# Approximate values from a learned model for possibly hypothetical materials (not first-principles results)

According to ML-r2SCAN, amorphous SiO2/HfO2 with a mixed-oxide dipole layer (75% Sr, 25% Dy) (remark: a learned potential made the glass; this method failed a lab check; the HfO2 is largely crystalline) has a ΔVth of -1.00 V. According to ML-r2SCAN, amorphous SiO2/HfO2 with a mixed-oxide dipole layer (75% Tc, 25% Y) (remark: a learned potential made the glass; this method failed a lab check; the HfO2 is largely crystalline) has a ΔVth of -0.25 V. According to ML-r2SCAN, amorphous SiO2/HfO2 with a mixed-oxide dipole layer (75% Sr, 25% Pr) (remark: a learned potential made the glass; this method failed a lab check; the HfO2 is largely crystalline) has a ΔVth of -1.05 V. At the ML-r2SCAN level, amorphous SiO2/HfO2 with a mixed-oxide dipole layer (50% Ag, 50% Ti) (remark: a learned potential made the glass; this method failed a lab check; the HfO2 is largely crystalline) shows a ΔVth of -0.64 V.